Surrogate-model predictions

Hf2Te(001) on top of NbRh3(100) by surrogate r2SCAN+rVV10 -> W_sep 2.69 J m⁻²
PtTe2(0001) on top of Hf2Ge(112) by surrogate r2SCAN+rVV10 -> W_sep 2.02 J m⁻²
Bi2Ir2O7(111) on top of Cu(110) by surrogate r2SCAN+rVV10 -> W_sep 1.99 J m⁻²
Fm-3m HfB12(111) on P63mc MgTe(10-10) by surrogate r2SCAN+rVV10 (remark: this method failed a lab check: work of separation) -> W_sep 0.98 J m⁻²
Au(001) on an Al-terminated Ti3AlC2(0001) substrate by surrogate r2SCAN+rVV10 (remark: this method has passed no lab check, and failed one on pairs that react) -> W_sep 3.15 J m⁻²
trigonal Pr2O3(0001) on top of YNbO4(22-1) by surrogate r2SCAN+rVV10 -> W_sep 1.72 J m⁻²
TaSe3(001) on top of HgCdO2(11-1) by surrogate r2SCAN+rVV10 (remark: this method failed a lab check: work of separation) -> W_sep 0.61 J m⁻²
Lu(10-11) on top of Ba2PCl(01-12) by surrogate r2SCAN+rVV10 (remark: this method failed a lab check: work of separation) -> W_sep 0.83 J m⁻²
Bi2SiO5(100) on top of AlGa3N4(010) [wurtzite (11-20)] by surrogate r2SCAN+rVV10 -> W_sep 2.9 J m⁻²
MgSe2(100) on top of SrMg2Sb2(10-11) by surrogate r2SCAN+rVV10 -> W_sep 0.56 J m⁻²
V3Sb(111) on top of Mo2GaC(0001) by surrogate r2SCAN+rVV10 -> W_sep 4.79 J m⁻²
Pnma Cs2S(100) on I-4 Cu2ZnSnS4(001) by surrogate r2SCAN+rVV10 -> W_sep 0.85 J m⁻²
HfTe3(001) on top of LaInO3(110) by surrogate r2SCAN+rVV10 (remark: this method failed a lab check: work of separation) -> W_sep 0.39 J m⁻²
β-Co(111) on top of monoclinic MoO2(010) by surrogate r2SCAN+rVV10 -> W_sep 2.02 J m⁻²
Pnma MoGe2(001) on Fd-3m ZrMo2(111) by surrogate r2SCAN+rVV10 -> W_sep 4.16 J m⁻²
LiPd(10-10) on top of Ni3Sn4(20-1) by surrogate r2SCAN+rVV10 -> W_sep 2.73 J m⁻²
Ni(111) on top of BaPd(111) by surrogate r2SCAN+rVV10 -> W_sep 2.32 J m⁻²
MgAu(111) on top of InSe(0001) (P6_3/mmc) by surrogate r2SCAN+rVV10 (remark: this method failed a lab check: work of separation) -> W_sep 0.54 J m⁻²
I4/mmm TiGa3(101) on P63/mmc Zr(10-11) by surrogate r2SCAN+rVV10 -> W_sep 3.35 J m⁻²
P21/m ZrTe3(10-1) on Fm-3m Rh(111) by surrogate r2SCAN+rVV10 -> W_sep 2.19 J m⁻²
IrO2(110) on top of PrSF(001) by surrogate r2SCAN+rVV10 (remark: this method failed a lab check: work of separation) -> W_sep 1.65 J m⁻²
In(001) on top of trigonal GeO2(01-11) by surrogate r2SCAN+rVV10 (remark: this method failed a lab check: work of separation) -> W_sep 1.94 J m⁻²
HgIn(01-12) on top of Sr2NI(10-14) by surrogate r2SCAN+rVV10 (remark: this method failed a lab check: work of separation) -> W_sep 0.83 J m⁻²
V(110) on top of AuSn4(010) by surrogate r2SCAN+rVV10 -> W_sep 2.89 J m⁻²
Ni3S2(10-11) on top of SrMg2N2(10-11) by surrogate r2SCAN+rVV10 (remark: this method failed a lab check: work of separation) -> W_sep 0.99 J m⁻²
Y2BiO2(101) on top of KErS2(0001) by surrogate r2SCAN+rVV10 (remark: this method failed a lab check: work of separation) -> W_sep 0.95 J m⁻²
P63/mcm Y5Si3(10-10) on C2/m CuAl(11-2) by surrogate r2SCAN+rVV10 -> W_sep 2.95 J m⁻²
ScAl3(110) on top of FeNi(100) by surrogate r2SCAN+rVV10 -> W_sep 3.62 J m⁻²
InS(010) on top of NdAlO3(10-11) by surrogate r2SCAN+rVV10 -> W_sep 0.76 J m⁻²
Nb2C(201) on top of BaNb4O6(001) by surrogate r2SCAN+rVV10 -> W_sep 2.67 J m⁻²
Co2B(101) on top of Li(110) by surrogate r2SCAN+rVV10 -> W_sep 2.6 J m⁻²
CoB(210) on top of Sr3Ti2O7(001) by surrogate r2SCAN+rVV10 (remark: this method failed a lab check: work of separation) -> W_sep 1.6 J m⁻²